Ta2AcCs3O8 (space group P-3m1), (01-12) surface, from the bulk band edges
functional: ML-hybrid DFT (HSE06)
ionization energy: 6.47 eV

HfZnIn2O6 (space group P21/c), (100) surface, from the bulk band edges
functional: ML-DFT (r2SCAN)
ionization energy: 6.77 eV

C15H7FO2 (space group P-1), (001) surface, from the bulk band edges
functional: ML-hybrid DFT (HSE06)
ionization energy: 5.99 eV

MgDyNaSe3 (space group P21/c), (010) surface, from the bulk band edges
functional: ML-hybrid DFT (HSE06)
remark: 4f levels left out
ionization energy: 5.57 eV

UPuKCs3Te4S2 (space group P2/m), (11-3) surface, from the bulk band edges
functional: ML-r²SCAN+rVV10
ionization energy: 3.91 eV

Sr7Ca3Mg2W4N16 (space group Fddd), (010) surface, from the bulk band edges
functional: ML-DFT (r2SCAN)
ionization energy: 2.94 eV

AuRb2H4 (space group P42/mnm), (101) surface, from the bulk band edges
functional: ML-hybrid DFT (HSE06)
ionization energy: 4.43 eV

Cu2Fe4Mn3Ba2F24 (space group Cm), (111) surface, from the bulk band edges
functional: ML-hybrid DFT (HSE06)
ionization energy: 6.90 eV

Li6BaAt12 (space group R-3m), (01-12) surface, from the bulk band edges
functional: ML-DFT (r2SCAN)
ionization energy: 5.79 eV

NaTlO2 (space group R-3m), (10-110) surface, from the bulk band edges
functional: ML-hybrid DFT (HSE06)
ionization energy: 6.02 eV

In2K2As3 (space group C2/m), (010) surface, from the bulk band edges
functional: ML-DFT (r2SCAN)
ionization energy: 3.51 eV

TiMgF6 (space group Fm-3m), (100) surface, from the bulk band edges
functional: ML-hybrid DFT (HSE06)
ionization energy: 11.75 eV

LiTlN2O6 (space group C2/c), (001) surface, from the bulk band edges
functional: ML-hybrid DFT (HSE06)
ionization energy: 7.72 eV

Bi2Cu2O5 (space group Pna21), (100) surface, from the bulk band edges
functional: ML-DFT (r2SCAN)
ionization energy: 4.98 eV

Bi2SrO4 (space group C2/m), (201) surface, from the bulk band edges
functional: ML-hybrid DFT (HSE06)
ionization energy: 5.56 eV

PtCuRbS3 (space group P-31m), (0001) surface, from the bulk band edges
functional: ML-hybrid DFT (HSE06)
ionization energy: 2.57 eV